These calculated values have been blurred a little, so none is exact

monoclinic hafnium(IV) oxide, N-Ti pair (N_O–Ti_Hf) / approximate HSE06 hybrid DFT / binding energy (positive if they attract) (N_O(-1) + Ti_Hf(-1) → N_O–Ti_Hf(-2)): -0.72 eV